# Neural-network predictions (not first-principles results)

- YCo2Ge (P63/mmc): ML-r2SCAN minimum Drude plasma frequency over polarization directions 2.32 eV
- VPt/AlSb (001) Schottky contact: ML-r2SCAN with HSE06 band edges (remark: this method failed a lab check) Schottky barrier Φp 0.45 eV